Estimated by a model fitted to DFT

{"compound": "YFeO3(100) [Pnma] with an As2Te3(001) [C2/m] overlayer", "method": "estimated r2SCAN+rVV10", "work of separation [J/m2]": 0.6}
{"compound": "Pt2Si3(10-10) [P6_3/mmc] with a Ta2Si(101) [I4/mcm] overlayer", "method": "estimated r2SCAN+rVV10", "work of separation [J/m2]": 3.3}
{"compound": "NiSb2(010) [Pnnm] with a TiTe2(0001) [P-3m1] overlayer", "method": "estimated r2SCAN+rVV10", "work of separation [J/m2]": 0.4}
{"compound": "Ca2PI(10-14) [R-3m] with a BaAgP(10-10) [P6_3/mmc] overlayer", "method": "estimated r2SCAN+rVV10", "work of separation [J/m2]": 0.9}
{"compound": "YCu5(10-10) [P6/mmm] with a V3Sn(100) [Pm-3n] overlayer", "method": "estimated r2SCAN+rVV10", "work of separation [J/m2]": 3}
{"compound": "TiRu(100) [Pm-3m] with a CuAl(11-2) [C2/m] overlayer", "method": "estimated r2SCAN+rVV10", "work of separation [J/m2]": 4.5}
{"compound": "Cu2CdSnS4(001) [I-42m] with a ZnGa2Se4(001) [I-4] overlayer", "method": "estimated r2SCAN+rVV10", "work of separation [J/m2]": 0.9}
{"compound": "MoP2(010) [Cmc2_1] with an Ir(110) [Fm-3m] overlayer", "method": "estimated r2SCAN+rVV10", "work of separation [J/m2]": 3.7}